Predictions of a model fitted to DFT for known or invented materials (not calculations):

[ML-r2SCAN] triclinic In2O(AsO4) (P-1): strongest IR peak position = 707 1/cm
[ML-r²SCAN+U and HSE06] NiTiI6 (R-3): strongest IR peak position = 183 1/cm
[ML-r²SCAN+rVV10 and r²SCAN] K2PtBr4 (P4/mmm): strongest IR peak position = 188 1/cm
[ML-r2SCAN] Ag2HgGeSe3Te (Cm): strongest IR peak position = 250 1/cm
[ML-r²SCAN+rVV10 and r²SCAN] trigonal CsPbInBr6 (P312): strongest IR peak position = 143 1/cm
[ML-r2SCAN] triclinic YTa3O9 (P1): strongest IR peak position = 367 1/cm
[ML-PBEsol+U] monoclinic MgTeRu4Pb3O16 (C2/m): strongest IR peak position = 533 1/cm
[ML-r²SCAN+rVV10 and r²SCAN] orthorhombic GeSeS3 (Ima2): strongest IR peak position = 363 1/cm
[ML-r²SCAN+rVV10 and HSE06] tetragonal GaB3As4 (I-42m): strongest IR peak position = 644 1/cm
[ML-r2SCAN] monoclinic SmS2 (P2_1/c): strongest IR peak position = 195 1/cm
[ML-r²SCAN+rVV10 and r²SCAN] monoclinic YAg2ScSe4 (P2/m): strongest IR peak position = 161 1/cm
[ML-r²SCAN+U and HSE06] orthorhombic TiCr3Bi15O29 (I222): strongest IR peak position = 350 1/cm
[ML-r2SCAN] Mn2O(AsO4) (Imm2): strongest IR peak position = 713 1/cm
[ML-r2SCAN] monoclinic Ag2SiS3 (Cc): strongest IR peak position = 539 1/cm
[ML-r2SCAN] rhombohedral Ga3Al2Sb3S3 (R3c): strongest IR peak position = 377 1/cm
[ML-r²SCAN+rVV10 and r²SCAN] trigonal Rb2SnSe2S6 (P-3): strongest IR peak position = 288 1/cm
[ML-r²SCAN+U and HSE06] Ba2LaTeO6 (C2/m): strongest IR peak position = 485 1/cm
[ML-r²SCAN+rVV10 and r²SCAN] triclinic C3PtO8 (P-1): strongest IR peak position = 1377 1/cm
[ML-r²SCAN+U and HSE06] monoclinic LiCuAgO2 (P2_1): strongest IR peak position = 504 1/cm
[ML-r2SCAN] Ca2CdAsSb (Cmc21): strongest IR peak position = 173 1/cm
[ML-r2SCAN] rhombohedral NaSbF6 (R-3): strongest IR peak position = 628 1/cm
[ML-r2SCAN] NaBiO2 (Cmcm): strongest IR peak position = 255 1/cm
[ML-r²SCAN+rVV10 and r²SCAN] GaSb3Te6 (P21/m): strongest IR peak position = 91 1/cm
[ML-r2SCAN] monoclinic KGaCr2O8 (C2/m): strongest IR peak position = 818 1/cm
[ML-r2SCAN] hexagonal perovskite Ba5Ta4O15: strongest IR peak position = 196 1/cm
[ML-r2SCAN] trigonal MgSbPS6 (P-31c): strongest IR peak position = 394 1/cm
[ML-r²SCAN+U and HSE06] GaBO3 (R-3c): strongest IR peak position = 1309 1/cm
[ML-r²SCAN+rVV10 and r²SCAN] monoclinic BaCa5O6 (C2/m): strongest IR peak position = 219 1/cm
[ML-r2SCAN] triclinic Ag2MoSnF8 (P-1): strongest IR peak position = 425 1/cm
[ML-r²SCAN and HSE06] monoclinic SnCr2S4 (P2/m): strongest IR peak position = 282 1/cm
[ML-r2SCAN] orthorhombic FrGaSeS (I2_12_12_1): strongest IR peak position = 294 1/cm
[ML-r2SCAN] monoclinic Cu2SiS3 (Cc): strongest IR peak position = 512 1/cm